A fitted model's guesses for known or invented materials (not simulated directly):

Within ML-r²SCAN with HSE06 band edges, a Ce$_{Sr}$ center in monoclinic ordered Sr$_{0.5}$Ca$_{0.5}$CeN$_2$ (Cc) (remark: further charges may be stable) is found to have a transition level above valence band (+1/0) of 2.05 eV.

Eu on Ba's site in Ba2SeS (R-3m) was studied in ML-r²SCAN+rVV10 with HSE06 band edges (remark: further charges may be stable), where its transition level above valence band (+1/0) equals 1.02 eV.

A F$_{S}$ center in tetragonal Na1 S3 (P-42$_1$m) was studied in ML-DD-RSH-CAM (remark: further charges may be stable), where its transition level above valence band (+1/0) equals 0.79 eV.

Within ML-r²SCAN+rVV10 with HSE06 band edges, a F$_{Se}$ center in rhombohedral Bi2 Se1 Te2 (R-3m) (remark: further charges may be stable) is found to have a transition level above valence band (+1/0) of 0.70 eV.

Within ML-HSE, a La$_{Ba}$ center in tetragonal Ba2 Mo1 O6 Zn1 (I4/m) (remark: further charges may be stable) is found to have a transition level above valence band (+1/0) of 3.14 eV.

Al on Mg's site in MgGeO3 (Cmcm) was studied in ML-HSE (remark: further charges may be stable), where its transition level above valence band (+1/0) equals 4.79 eV.

A Mn$_{Mg}$ center in trigonal Al2 Mg2 Se5 (P-3m1) was studied in ML-r²SCAN+rVV10 with HSE06 band edges (remark: further charges may be stable), where its transition level above valence band (+1/0) equals 0.53 eV.

A C$_{S}$ center in monoclinic C$_5$H$_6$N$_2$S (C2/c) was studied in ML-r²SCAN with HSE06 band edges (remark: further charges may be stable), where its transition level above valence band (+1/0) equals 0.59 eV.

Within ML-HSE, a Pd$_{Al}$ center in rhombohedral Al1 Cu1 O2 (R-3m) (remark: further charges may be stable) is found to have a transition level above valence band (+1/0) of 0.28 eV.

Within ML-HSE, a La$_{Ba}$ center in tetragonal Au2 Ba1 O4 (I4$_1$/a) (remark: further charges may be stable) is found to have a transition level above valence band (+1/0) of 2.56 eV.

Within ML-r²SCAN+rVV10 with HSE06 band edges, a Ge$_{i}$ center in monoclinic Ge1 S3 Si1 (P2$_1$/c) (remark: further charges may be stable) is found to have a transition level above valence band (+1/0) of 1.47 eV.

Within ML-r²SCAN with HSE06 band edges, a Pb$_{Tl}$ center in rhombohedral K1 O2 Tl1 (R-3m) (remark: further charges may be stable) is found to have a transition level above valence band (+1/0) of 1.93 eV.

Within ML-r²SCAN with HSE06 band edges, an Al$_{Ge}$ center in monoclinic Cu2 Ge1 Hg1 S3 Se1 (Cm) (remark: further charges may be stable) is found to have a transition level above valence band (+1/0) of 0.01 eV.

A Lu$_{Li}$ center in monoclinic B1 Hf1 Li3 O1 S4 (P2$_1$) was studied in ML-r²SCAN with HSE06 band edges (remark: further charges may be stable), where its transition level above valence band (+1/0) equals 2.91 eV.

Interstitial Tl in Tl2ZnSiSe4 (I-42m) was studied in ML-HSE (remark: further charges may be stable), where its transition level above valence band (+1/0) equals 1.29 eV.

Vanadium substituting for Cd in orthorhombic Cd1 Ge1 N2 (Pna2$_1$) was studied in ML-HSE (remark: further charges may be stable), where its transition level above valence band (+1/0) equals 2.12 eV.

Mn on V's site in K3VO3S (P21/m) was studied in ML-DD-RSH-CAM (remark: further charges may be stable), where its transition level above valence band (+1/0) equals 1.30 eV.

A Cr$_{Zr}$ center in hexagonal N2 Se1 Zr2 (P6$_3$/mmc) was studied in ML-r²SCAN with HSE06 band edges (remark: further charges may be stable), where its transition level above valence band (+1/0) equals 0.15 eV.

A N$_{i}$ center in cubic Al32 N31 P1 (P-43m) was studied in ML-HSE (remark: further charges may be stable), where its transition level above valence band (+1/0) equals 1.93 eV.

Within ML-r²SCAN with HSE06 band edges, Se on S's site in Ca2P2S6 (P21/c) (remark: further charges may be stable) is found to have a transition level above valence band (+1/0) of 0.42 eV.

A Ru$_{Ge}$ center in orthorhombic Ge1 O4 Ru1 (Cmmm) was studied in ML-DD-RSH-CAM (remark: further charges may be stable), where its transition level above valence band (+1/0) equals 0.79 eV.

Ni on Cu's site in CuGePS (R3m) was studied in ML-HSE (remark: further charges may be stable), where its transition level above valence band (+1/0) equals 0.29 eV.

Within ML-r²SCAN+rVV10 with HSE06 band edges, a V$_{S}$ center in rhombohedral Rb1 S2 Y1 (R-3m) (remark: further charges may be stable) is found to have a transition level above valence band (+1/0) of 2.89 eV.

Within ML-HSE, a Sn$_{Ba}$ center in rhombohedral Ba3 O6 Sn1 Sr1 (R-3c) (remark: further charges may be stable) is found to have a transition level above valence band (+1/0) of 1.62 eV.